YIrH6 (P3221)
functional: ML-DFT-r2SCAN
hole–LO-phonon Fröhlich coupling α_h: 1.87

In2WO4(TeO3)2 (C2/c)
functional: ML-r2SCAN+rVV10 and r2SCAN
hole–LO-phonon Fröhlich coupling α_h: 4.3

orthorhombic NiMg2CrN4 (Pmn21)
functional: ML-DFT-r2SCAN
hole–LO-phonon Fröhlich coupling α_h: 1.12

orthorhombic C3H10ClNO3 (P212121)
functional: ML-r2SCAN+rVV10 and r2SCAN
hole–LO-phonon Fröhlich coupling α_h: 10.9

triclinic Mg7Zn3Si4Sb4P8 (P-1)
functional: ML-DFT-r2SCAN
hole–LO-phonon Fröhlich coupling α_h: 0.45

triclinic BaSrCa2Mg2Sb4 (P-1)
functional: ML-r2SCAN+rVV10 and r2SCAN
hole–LO-phonon Fröhlich coupling α_h: 0.89

orthorhombic Sr2MgMoN4 (Pmn21)
functional: ML-DFT-r2SCAN
hole–LO-phonon Fröhlich coupling α_h: 2.82

triclinic Sr2Sc2(Nd2O5)(NdO3)2 (P-1)
functional: ML-DFT-r2SCAN
hole–LO-phonon Fröhlich coupling α_h: 5.2

cubic CsSrH3 (Pm-3m)
functional: ML-DFT-r2SCAN
hole–LO-phonon Fröhlich coupling α_h: 2.91

rhombohedral Ba3YInSe6 (R-3c)
functional: ML-r2SCAN+rVV10 and r2SCAN
hole–LO-phonon Fröhlich coupling α_h: 2.54

rhombohedral ScPaSe4 (R-3m)
functional: ML-DFT-r2SCAN
hole–LO-phonon Fröhlich coupling α_h: 0.97

orthorhombic SrY2ZnO5 (Pnma)
functional: ML-DFT-r2SCAN
hole–LO-phonon Fröhlich coupling α_h: 3.8

orthorhombic Y4SiO8 (Pnma)
functional: ML-DFT-r2SCAN
hole–LO-phonon Fröhlich coupling α_h: 6.1

rhombohedral CuSiAsTe (R3m)
functional: ML-DFT-r2SCAN
hole–LO-phonon Fröhlich coupling α_h: 0.088

rhombohedral TlErSe2 (R-3m)
functional: ML-r2SCAN+rVV10 and r2SCAN
hole–LO-phonon Fröhlich coupling α_h: 1.21

orthorhombic RuTeS (Pca21)
functional: ML-r2SCAN+rVV10 and r2SCAN
hole–LO-phonon Fröhlich coupling α_h: 0.298